{"formula": "KHNb3Cl9", "sg": "P2_1/c", "xc": "ML-r²SCAN", "bulk modulus B [GPa]": 16.5}
{"formula": "ZrTiGe", "sg": "P4/nmm", "xc": "ML-r²SCAN", "bulk modulus B [GPa]": 135}
{"formula": "Ac2Au2Ga", "sg": "P4/mbm", "xc": "ML-r²SCAN", "bulk modulus B [GPa]": 66}
{"formula": "Ba2TaMoO6", "sg": "Fm-3m", "xc": "ML-r²SCAN", "bulk modulus B [GPa]": 176}